Machine-learning estimates, not calculations

[ML-predicted r2SCAN+rVV10] P63/mmc Ti2GaC(0001) on I41/amd MoB(001): ideal work of separation = 5.28 J/m^2
[ML-predicted r2SCAN+rVV10] cubic ZrB12(110) on orthorhombic Sr2SnS4(010) (remark: this method failed a lab check: work of separation): ideal work of separation = 1.19 J/m^2
[ML-predicted r2SCAN+rVV10] fcc Cu(111) on orthorhombic Li2PdO2(001) (remark: this method failed a lab check: work of separation): ideal work of separation = 0.83 J/m^2
[ML-predicted r2SCAN+rVV10] Cu3Au(111) on NbB(010) (remark: this method has passed no lab check, and failed one on pairs that react): ideal work of separation = 3.55 J/m^2
[ML-predicted r2SCAN+rVV10] Pm-3m CuAu3(111) on Pm-3m SrHg(100): ideal work of separation = 2.29 J/m^2
[ML-predicted r2SCAN+rVV10] R-3m Sb(0001) on R-3m KLuS2(10-14) (remark: this method failed a lab check: work of separation): ideal work of separation = 0.36 J/m^2
[ML-predicted r2SCAN+rVV10] tetragonal MoB(001) on D8m W5Si3(100): ideal work of separation = 3 J/m^2
[ML-predicted r2SCAN+rVV10] double perovskite Ca3WO6(10-1) on trigonal Pr2O2Se(01-11): ideal work of separation = 1.34 J/m^2
[ML-predicted r2SCAN+rVV10] orthorhombic ZrGe2(021) on tetragonal InGaAs2(100) [zincblende (110)] (remark: this method failed a lab check: work of separation): ideal work of separation = 0.99 J/m^2
[ML-predicted r2SCAN+rVV10] Pm-3m Ti3AlN(100) on Pm-3m TiIr3(100): ideal work of separation = 5.07 J/m^2
[ML-predicted r2SCAN+rVV10] cubic TmMg(100) on cotunnite-type BaH2(100) (remark: this method failed a lab check: work of separation): ideal work of separation = 1.32 J/m^2
[ML-predicted r2SCAN+rVV10] cubic TbHg(111) on hexagonal Li3As(0001) (remark: this method failed a lab check: work of separation): ideal work of separation = 1.28 J/m^2
[ML-predicted r2SCAN+rVV10] Sc(0001) on B-terminated ScB2(0001) (remark: this method has passed no lab check, and failed one on pairs that react): ideal work of separation = 7.32 J/m^2
[ML-predicted r2SCAN+rVV10] cubic TiIr3(100) on half-Heusler ZrCoBi(100) (remark: this method failed a lab check: work of separation): ideal work of separation = 3.95 J/m^2
[ML-predicted r2SCAN+rVV10] cubic LuMg(111) on tetragonal TiAl3(001): ideal work of separation = 2.42 J/m^2
[ML-predicted r2SCAN+rVV10] F-43m TiPtGe(110) on I-42d CdSiAs2(101): ideal work of separation = 1.61 J/m^2